Machine-learning estimates, not calculations

Task: estimate the surrogate HSE06 result for the Ca_Al-Li_Al pair in corundum (Al2O3) (remark: shallow levels aren't counted).
Answer: ε(+2/+1) referenced to the valence band edge 0.4 eV